Approximate values: calculated results with some random noise added.

As for the I4/mcm BaTe$_{2}$(112)/R3m BaTiO$_{3}$(11$\bar{2}$0) heterojunction, the conduction band offset ΔE$_{c}$ (positive if lower in BaTiO$_{3}$) with approximate r²SCAN+rVV10 with HSE06 band edges comes out at 0.52 eV.
Within approximate r²SCAN, the bulk-to-interface segregation energy ΔE$_{seg}$ (GaN bulk reference) for Al- or Ga-site Fe at the AlN-on-GaN(0001) interface (2.85×10¹⁴ cm⁻²) comes to about -0.08 eV.
Result for the O$_{C}$–C$_{i}$ pair in C (#227), approximate HSE06 level, binding energy for neutral pair from neutral constituents (> 0 is attractive): 10.10 eV.
Modelling the Pd$_{2}$B/GaP(001) interface (remark: this method failed its lab check) with approximate r²SCAN with HSE06 band edges, one finds that the Schottky barrier Φ$_{p}$ is about 1.46 eV.
If you need the valence band offset ΔE$_{v}$ (positive if lower in In$_{0.4375}$Al$_{0.5625}$Sb) for the interface of InGaSb (In fraction 0.1875) with InAlSb (In fraction 0.4375) on In$_{0.375}$Ga$_{0.625}$Sb(001), approximate HSE06+SOC gives about 0.09 eV.
The approximate HSE06 highest TS energy among impurity hops for the Si–vacancy pair moving on the Ti sublattice in titanium oxide TiO$_{2}$ (#141, anatase, 4- charge state) is 1.31 eV.
For Ga substituting for Ge or Si at the interface between Si$_{0.5}$Ge$_{0.5}$ and the Ge(001) substrate (1.55×10¹⁴ cm⁻²) (remark: the alloy is an ordered stand-in), we find the approximate HSE06 interface segregation energy E$_{seg}$ with respect to bulk Ge to be about 0.0 eV.
For the Na$_{Ca}$–Y$_{Ca}$ pair in fluorite CaF$_{2}$, approximate HSE06 gives the metastable (0/−) charge transition level below the CBM as about -0.14 eV.
For the Schottky barrier Φ$_{n}$ for the Pnma PtSi(100)/Pmn2$_{1}$ Cu$_{2}$ZnSiS$_{4}$(010) interface (remark: this method failed a lab check: a barrier's change between two metals on one substrate), the approximate r²SCAN+rVV10 with HSE06 band edges value is 1.8 eV.
Approximate r²SCAN (VASP, unrelaxed) predicts the Φ$_{Bn}$ shift for wide sample 4 of Si$_{0.5}$Ge$_{0.5}$ contacted by amorphous Ti$_{0.50}$(Si,Ge)0.50 with P substituted for Si at site 3 of plane 5 (coordination: 4 Si) to be about -0.44 eV.
Entry for the I4$_{1}$/amd TiO$_{2}$(112)/Cmce Ta$_{3}$I$_{7}$(001) heterojunction: approximate r²SCAN+rVV10 with HSE06 band edges valence band offset ΔE$_{v}$ (positive if lower in Ta$_{3}$I$_{7}$) = -2.42 eV.
Result for S substituting for Si in plane 2 (site 2, 4 Si neighbors) at the a-Ni$_{0.50}$Si$_{0.50}$/Si interface, sample 4, approximate r²SCAN (VASP, unrelaxed) level, Φ$_{Bn}$ shift: about -0.79 eV.
In the case of Cl on O's site next to Mg on Ga's site in beta-Ga2O3 (C2/m), the binding energy for Cl$_{O}$ (q = +1) + Mg$_{Ga}$ (q = 0) -> (Cl$_{O}$–Mg$_{Ga}$) (q = +1) (> 0 is attractive) from approximate HSE06 is 0.34 eV.
For the mean segregation energy ΔE$_{seg}$ per point defect for the Cu Σ5(210) grain boundary with substitutional S at the tight site in a 2-fold supercell, the approximate r²SCAN value is about -0.80 eV.
Property: E$_{mig}$ along [0 0 1]; system: diffusion of interstitial Co in O$_{4}$SiZr (#141, zircon-type, 1+ charge state, unpaired electrons: 2) (remark: By the program's test, r2SCAN's top is a crossing of two electronic states, and not a smooth saddle); approximate HSE06 value: about 0.74 eV.
Entry for diffusion of interstitial C in lithium tantalum oxide LiTaO$_{3}$ (#161, rhombohedral, 2- charge state) (remark: The lowest form's or the saddle's largest moves, in the smaller cell and then in HSE06, add up to over 0.8 Å, so HSE06's value is less sure): approximate HSE06 3D migration energy barrier E$_{m}$ = 1.75 eV.
Property: E$_{mig}$ along [0 1 0]; system: diffusion of interstitial Ni in yttrium fluoride YF$_{3}$ (#62, orthorhombic, 2+ charge state, unpaired electrons: 2); approximate r²SCAN value: 2.01 eV.
We consider the TaPd$_{2}$/Si(001) interface (remark: this method failed its lab check), for which the approximate r²SCAN with HSE06 band edges Schottky barrier Φ$_{p}$ is 0.46 eV.
